Values estimated by a neural network.

Task: estimate the ML-HSE06 + spin-orbit coupling result for the GaAs1−xSbx (x = 0.5)/Al0.4375Ga0.5625As0.25Sb0.75 heterojunction, coherently strained to (001)-oriented InP (remark: this method failed a lab check).
Answer: hole barrier from the first layer into the second -0.1 eV

Q: What does an ML model of the study of a defect (r²SCAN, against HSE06's band edges, with one trapped carrier's self-interaction removed) give for Na_i in behierite (TaBO4) (remark: further charges may be stable)?
A: The defect's formation energy in mid-gap, under the growth that favours it is 3.1 eV.

Q: What does ML-r²SCAN, quasi-harmonic to first order give for Hf4C5 in I4/m, tetragonal?
A: The mean linear thermal expansion at 300 K by r2SCAN is 6 10⁻⁶/K.

Q: What does an ML model of a dielectric-dependent hybrid + spin-orbit coupling give for KTa0.75Nb0.25O3/CaZrO3 on Ba0.5Sr0.5Hf0.25Sn0.75O3(001) (remark: this method failed a lab check)?
A: The hole barrier from the first layer into the second is 0.5 eV.

Q: What does ML-r²SCAN+rVV10 give for Ca4InHf6Ti5O27F in P1, triclinic?
A: The estimated band gap is 3.6 eV.

Task: estimate the ML-r²SCAN+rVV10 result for the NaTl5H3Cl3 (21-34) surface in R-3, rhombohedral.
Answer: ionization energy 5.2 eV

Q: What does ML-r²SCAN+rVV10 with HSE06 band edges give for I4/mmm Bi2O2Te(112) on I41/amd ZrSiO4(110)?
A: The valence offset (film less substrate) is 4.2 eV.

Q: What does ML-DFT (r2SCAN) give for the Co2Be6B (012) surface in Amm2, orthorhombic?
A: The surface energy is 2.2 J/m².

Q: What does ML-r²SCAN with HSE06 band edges give for PdSn3 on CdS(0001) (remark: this method failed a lab check)?
A: The electron barrier is 0.3 eV.

Q: What does ML-DFT (r2SCAN) give for the PbGdFeTiO6 (100) surface in Pc, monoclinic?
A: The surface energy is 0.9 J/m².

Q: What does ML-DFT (r2SCAN) give for a dilute Ca solute in Zr in P63/mmc?
A: The heat of solution from its element is 1.1 eV.

Task: estimate the ML-r²SCAN with hybrid band edges result for a 1L-MoSe2 channel with an a-Ge2Sc2O7 dielectric (remark: a learned potential made the glass; this method failed a lab check).
Answer: electron barrier 1.2 eV